| Formula | Theory | E$_{c}$ − E$_{F}$ at the interface [eV] |
|---|---|---|
| CuZn(110) on SiO2(100) (rutile structure) | ML-r2SCAN+rVV10 with HSE06 band edges | 2.44 |
| NaF(110)/AgMg(110) interface | ML-r2SCAN+rVV10 with HSE06 band edges | 2.00 |
| MgSiN$_{2}$(010)/Au(001) interface | ML-r2SCAN+rVV10 with HSE06 band edges | 3.33 |
| Pt3Sn(111) on BN(0001) (layered boron nitride structure) | ML-r2SCAN+rVV10 with HSE06 band edges | 3.77 |